Estimates for ideal, clean interfaces

Compound & Theory & Remark & Work of separation W_sep [J/m²] \\
\hline
Au(111) deposited on ZrSi(210) & estimated r2SCAN+rVV10 & this method has passed no lab check, and failed one on pairs that react & 2.52 \\
Pt(111) on NbSi2(0001) (C40 structure) & estimated r2SCAN+rVV10 & this method has passed no lab check, and failed one on pairs that react & 4.39 \\
Fd-3m MgAl2O4(111) on Pnma LaInO3(110) & estimated r2SCAN+rVV10 & - & 2.31 \\
P-3m1 ZrTe2(0001) on C2/c Lu2SiO5(10-1) & estimated r2SCAN+rVV10 & this method failed a lab check: work of separation & 0.29 \\
CuS(0001) on top of Nb₂B₃(010) & estimated r2SCAN+rVV10 & - & 3.59 \\
LaSe(100) on top of MgCu₂(111) & estimated r2SCAN+rVV10 & - & 1.7 \\
ZrH₂(112) on top of Mg(101̄0) & estimated r2SCAN+rVV10 & - & 1.71 \\
Ti₂InN(0001) on top of Ti₂O(011̄1) & estimated r2SCAN+rVV10 & - & 3.89 \\
Mo₂B(211) on top of tetragonal BaTiO₃(100) & estimated r2SCAN+rVV10 & this method failed a lab check: work of separation & 2.32 \\
P-6m2 WC(11-20) on Fm-3m YSb(100) & estimated r2SCAN+rVV10 & - & 2.12 \\
R-3c LaCuO3(11-20) on I4/mmm VNi3(101) & estimated r2SCAN+rVV10 & - & 4.97 \\
LaZn₅(112̄1) on top of SrSn(010) & estimated r2SCAN+rVV10 & - & 1.37 \\
CuAu₃(110) on top of Mo₃Ga(110) & estimated r2SCAN+rVV10 & - & 4.04 \\
Ti₃InN(100) on top of P₂O₅(100) & estimated r2SCAN+rVV10 & this method failed a lab check: work of separation & 0.6 \\
Pmc21 AlGaN2(100) [wurtzite (11-20)] on R-3c NaNO3(10-11) & estimated r2SCAN+rVV10 & - & 0.77 \\
PrH₂(111) on top of NaTmS₂(0001) & estimated r2SCAN+rVV10 & this method failed a lab check: work of separation & 0.85 \\
Li₃N(101̄0) on top of MgSc₂S₄(110) & estimated r2SCAN+rVV10 & - & 1.4 \\
HfPdSn(110) on top of CuInS₂(110) & estimated r2SCAN+rVV10 & - & 1.73 \\
LiI(100) on top of SrF₂(111) & estimated r2SCAN+rVV10 & - & 0.35 \\
YIr₂(100) on top of CaHBr(001) & estimated r2SCAN+rVV10 & this method failed a lab check: work of separation & 0.5 \\
R-3m Ti8C5(01-12) on I-4 ZnAl2Te4(100) & estimated r2SCAN+rVV10 & this method failed a lab check: work of separation & 1.32 \\
KMgF₃(110) on top of Bi₂SiO₅(110) & estimated r2SCAN+rVV10 & - & 0.67 \\
hexagonal BN(0001) on top of KBr(100) & estimated r2SCAN+rVV10 & - & 0.25 \\
Cmcm TaB(010) on P63/mmc LiO(10-10) & estimated r2SCAN+rVV10 & this method failed a lab check: work of separation & 5.62 \\